Surrogate-model predictions:

Calculations on Si3Cu2 (space group P4/m) with ML-r²SCAN, from the Fermi surface yield a directionally averaged Drude plasma energy of 3.7 eV.